# Neural-network predictions for known or invented materials (not calculations)

the strontium erbium chromium oxide Sr₂ErCrO₆ [P2₁/c] was studied in ML-r2SCAN+U shifted to the HSE06 gap, where its direct absorption coefficient at 589 nm equals 16.2 per μm.